| Crystal | Symmetry | Functional | Plasma frequency ωp [eV] |
|---|---|---|---|
| Al₂Cu₇In₆La₃Ni₃Y₃ | Amm2 | ML-r²SCAN | 3.0 |
| FePt₄Sb₃Sr₂ | P-4m2 | ML-r²SCAN | 2.9 |
| Np2PuSrBa4 | P2/m | ML-r²SCAN | 1.3 |
| Au₆Eu₂Ga₃ | R-3c | ML-r²SCAN | 2.8 |
| BiNb₁₂Zn₃ | Pmmm | ML-r²SCAN | 3.0 |
| AgCaCuSb | F-43m | ML-r²SCAN | 5.3 |
| Cr₄F₁₂Fe | Immm | ML-r²SCAN+U | 1.3 |
| Ga₄In₂Sc₃Y₉ | P-6 | ML-r²SCAN | 1.4 |
| As₂LaRh₄Zn₄ | P-1 | ML-r²SCAN | 2.9 |
| CdPd₂Sb₂ | P4/nmm | ML-r²SCAN | 4.8 |
| MgAlPd2 | P4/mmm | ML-r²SCAN | 7.6 |
| CaFe₁₄Ru₂Ta₄Ti | P4/mmm | ML-r²SCAN | 2.7 |
| MoSiTa | P-62m | ML-r²SCAN | 2.3 |
| ZrPd6Sb | P4/mmm | ML-r²SCAN | 3.3 |
| SrPdZn | P63/mmc | ML-r²SCAN | 5.2 |
| B₂Co₂Ru₅Sc | Cmmm | ML-r²SCAN | 3.1 |
| MgCu2Ga3 | P4mm | ML-r²SCAN | 7.4 |
| Ag₁₃Bi₂Pd₁₃Tl₂ | Cm | ML-r²SCAN | 4.1 |
| DyGeNi₉Pt₂ | R-3m | ML-r²SCAN | 3.1 |
| GaInPb₂ | P2/c | ML-r²SCAN | 7.1 |
| Y4Au3Ga | Pmm2 | ML-r²SCAN | 3.2 |
| RhPt3Y2 | P-3m1 | ML-r²SCAN | 3.5 |
| BaMg₁₁Zn | C2/m | ML-r²SCAN | 4.2 |
| N₂RuW | Pm | ML-r²SCAN+rVV10 | 4.0 |